Machine-learning estimates (not calculations)

β-(Al0.75Ga0.25)2O3/β-Ga2O3 heterostructure grown on β-Ga2O3(−201) by an ML model of a dielectric-dependent hybrid + spin-orbit coupling (remark: this method failed a lab check) => valence band step from β-Ga2O3 to β-Al1.5Ga0.5O3 -0.3 eV
YScO3(100)/trigonal Si3N4(10-10) junction, coincidence cell 2 by ML-r²SCAN+rVV10 with HSE06 band edges => valence band step from Si3N4 to YScO3 -1.9 eV
SrCoP4O12 in C2/c, monoclinic by ML-r²SCAN+U (remark: without LO-TO splitting) => highest optical phonon frequency at Γ 1329 cm⁻¹
Fe(110) on Ti-ended Ti2AlN(0001) (211 MAX structure) by ML-r²SCAN+rVV10 (remark: this method failed a lab check) => interfacial work of separation 5.2 J/m2
nickel molybdate (NiMoO4) in C2/m, monoclinic, Mo_Ni + Ni_Mo antisite pair, charge: 0 by ML-r²SCAN+U => formation energy of a close antisite pair 4.7 eV
Tl2HgNpTe6 in R3, rhombohedral by ML-r²SCAN+rVV10 => E_f -0.4 eV/atom
Ir(111) on a wolframite-structured InTaO4(−111) substrate by ML-r²SCAN+rVV10 with HSE06 band edges => n-type Schottky barrier 2.4 eV
CaOsB2 in Pnma, orthorhombic by ML-r2SCAN meta-GGA => E_f -0.4 eV/atom